Machine-learning estimates, not calculations

| formula | space group | system | theory | remark | result |
|---|---|---|---|---|---|
| β-SiC | - | C_Si-Re_Si complex | surrogate HSE06 | - | binding energy (positive if they attract) (C_Si(0) + Re_Si(0) → C_Si–Re_Si(0)) 0.38 eV |
| α-Al2O3 | R-3c | Ge_Al substitutional defect and the Be interstitial side by side | estimated HSE06 | - | binding energy of the pair in charge state +1 2.25 eV |
| c-BN | - | Sb-on-B substitution immediately neighbouring Re at a site normally held by B | estimated HSE06 | - | reaction energy gain for Re_B(+1) + Sb_B(+2) → Re_B–Sb_B(+3) -1.07 eV |
| rhombohedral perovskite LaAlO3 | - | Hf at a site normally held by Al with Sr at a site normally held by Al as its nearest neighbour | surrogate HSE06 | - | complex binding energy for total charge +4 -0.32 eV |
| silicon | - | K interstitial in the first coordination shell of an extra Cl atom between lattice sites | ML-estimated HSE06 | - | reaction energy gain for Cl_i(0) + K_i(+1) + e⁻ → Cl_i–K_i(0) 0.57 eV |
| InGaZnO4 | P2/m | Ar migration by the interstitial mechanism, ordered crystalline, charge 0 | estimated r2SCAN | - | kinetic barrier to long-range diffusion 0.86 eV |
| NiSi | Pnma | Ag on the Si site paired with a Si vacancy, orthorhombic | estimated r2SCAN | - | long-range migration barrier 1.78 eV |
| wurtzite ZnO | - | Li atom occupying a Zn site next to a Fe interstitial | ML-estimated HSE06 | shallow levels aren't counted | transition level above valence band (+2/+1) 0.97 eV |